## (010)-oriented GeSbN3 surface in Pmn21
ML-r2SCAN+rVV10 results
ionization potential: 6.08 eV

## (001)-oriented Al2PbK2O6 surface in Cmcm
ML-r²SCAN results
ionization potential: 4.16 eV

## (310)-oriented InZnAgTe3 surface in C2221
ML-r²SCAN results
ionization potential: 5.33 eV

## (10-10)-oriented ZnSe surface in P3221
ML-r2SCAN+rVV10 results
ionization potential: 5.86 eV

## (110)-oriented PbSe2 surface in I4/m
ML-r²SCAN results
ionization potential: 5.03 eV

## (112)-oriented ZrLa2GeO6 surface in P21/c
ML-r²SCAN results
ionization potential: 5.02 eV

## (110)-oriented Ti2AlLiO6 surface in C2/c
ML-r²SCAN results
ionization potential: 7.77 eV

## (10-1)-oriented GeW2As4O11 surface in C2
ML-r²SCAN results
ionization potential: 5.29 eV